(331)-oriented cubic Si2Ir surface (space group Fm-3m) by ML-DFT (r2SCAN) -> workfunction 4.9 eV
NiPb on amorphous Al2O3 with 2 O/nm² between them by ML-DFT (r2SCAN) (remark: a learned potential made the glass) -> unrelaxed work of separation 0.9 J/m²
(100)-oriented cubic ZrIr2Zn surface (space group Fm-3m) by ML-DFT (r2SCAN) -> workfunction 4.0 eV
GaAsO4 (space group C2/m), (001) surface by an ML model of the study of adsorption in HSE06 (starting from r²SCAN's structures) -> ΔE_ads(H2O) at the HSE06 level -0.9 eV
amorphous silicon zirconium germanium oxide (Zr/(Si+Zr+Ge) = 0.26, Ge/(Si+Zr+Ge) = 0.11) by ML-r²SCAN+rVV10 (remark: a learned potential made the glass) -> formation energy per atom -3.0 eV atom⁻¹
Pbam PbZrO3(001) on I-42m Cu2ZnSiTe4(001) by ML-r²SCAN+rVV10 (remark: this method failed a lab check) -> interfacial work of separation 0.9 J/m²
trigonal La2AgPO2 (space group P3m1) by ML-DFT (r2SCAN) -> compression modulus 98 GPa
amorphous Al77Ge23 oxide by ML-r²SCAN+rVV10 (remark: a learned potential made the glass) -> formation energy per atom -2.8 eV atom⁻¹
NdGa2 (10-11)/PbZrO3 (001) by ML-r²SCAN+rVV10 with HSE06 band edges (remark: this method failed a lab check; 4f levels left out) -> electron Schottky barrier 0.4 eV
TiC (100)/ML GaSe by ML-r²SCAN+rVV10 with HSE06 band edges (remark: this method failed a lab check) -> electron Schottky barrier 1.0 eV
CuNi2S3 (space group R3m) by ML-DFT (r2SCAN) -> E_form -0.4 eV atom⁻¹
(110)-oriented tetragonal WFeRhIr surface (space group I-4m2) by ML-r²SCAN+rVV10 -> workfunction 4.6 eV
tetragonal Ba2CoSbO6 (space group I4/m) by ML-r²SCAN+U -> conduction-band effective mass 12 mₑ
tetragonal Mg2Zn3O5 (space group P42/mnm) by ML-hybrid DFT (HSE06) -> predicted electronic band gap 3.2 eV
triclinic C14H6N6Se (space group P-1) by ML-DFT (r2SCAN) -> ion-clamped dielectric constant 3.8
Na (100)/GaF3 (0001) interface by ML-r²SCAN+rVV10 (remark: this method failed a lab check) -> interfacial work of separation 2.4 J/m²
AlGaN2 (0001) contacted by CoAs by ML-r²SCAN with HSE06 band edges (remark: this method failed a lab check) -> electron Schottky barrier 1.6 eV
c-BN (001) contacted by PtSi by ML-r²SCAN with HSE06 band edges (remark: this method failed a lab check) -> electron Schottky barrier 3.1 eV
PtIn2 (110)/As2Te3 (201) by ML-r²SCAN+rVV10 with HSE06 band edges (remark: this method failed a lab check) -> electron Schottky barrier 0.2 eV
(312)-oriented tetragonal YAu3 surface (space group I4/mmm) by ML-DFT (r2SCAN) -> workfunction 4.2 eV
Cu (111)/YVO4 (100) by ML-r²SCAN+rVV10 with HSE06 band edges (remark: this method failed a lab check) -> electron Schottky barrier 0.4 eV
hexagonal CdS (10-10) deposited on Mg2Sn (111) by ML-r²SCAN+rVV10 with HSE06 band edges -> valence band discontinuity ΔEv (positive if higher in CdS) -2.2 eV
bilayer SbAsO4 by ML-r²SCAN+rVV10 (remark: this method failed a lab check) -> work of adhesion 0.44 J/m²
NaAuSe (space group C2/m), (110) surface by ML-DFT (r2SCAN) -> γ_surf 0.2 J/m²
(010)-oriented triclinic Mg3FeO4 surface (space group P-1) by ML-DFT (r2SCAN) -> γ_surf 0.9 J/m²
trigonal LaGeBO5 (space group P31), Al on the Ge site by ML-r²SCAN with HSE06 band edges (remark: further charges may be stable) -> E(0/−) - E_VBM 1.1 eV
PtTiO4 (space group P21212), temperature: 300 by ML-DFT (r2SCAN) -> isotopically pure average lattice thermal conductivity at 300 K (r2SCAN, BTE) 13 W/(m·K)
monoclinic Sn2Se5 (space group C2/m) by ML-r²SCAN and r²SCAN+rVV10 -> ion-clamped dielectric constant 12
Fm-3m Ag(111) on Fm-3m NdSb(100) by ML-r²SCAN+rVV10 (remark: this method failed a lab check) -> interfacial work of separation 1.4 J/m²
tetragonal LaOs2Au2Al4 (space group I4mm) by ML-DFT (r2SCAN) -> E_form -0.6 eV atom⁻¹
tetragonal YAg2AuS4 (space group I-42m) by ML-HSE06+D3 -> predicted electronic band gap 0.0 eV
Ru (0001)/ML InSe by ML-r²SCAN+rVV10 with HSE06 band edges (remark: this method failed a lab check) -> electron Schottky barrier 0.5 eV